Estimated by a model fitted to DFT

## HZO (space group Pc, no. 7), pair made of a substitutional Zn impurity at the Zr site and a substitutional Li impurity at the Hf site, chemically ordered alloy
ML-HSE results
remark: shallow levels aren't counted
transition level above valence band (0/-1): 1.05 eV

## monoclinic hafnium oxide (space group P21/c, no. 14), pair made of an O self-interstitial and a substitutional In impurity at the Hf site
ML-HSE results
remark: shallow levels aren't counted
transition level above valence band (+2/+1): 0.34 eV